# Estimates from a network trained on simulations for possibly hypothetical materials (not calculations)

We ran ML-DFT-r2SCAN on the (01-1) surface of MgNb3O8 (P1) and found that its E_surf is 0.92 J/m². When the (010) WMoSnCrO4 surface (P2_1/c) is calculated with ML-DFT-r2SCAN, the E_surf is 0.77 J/m².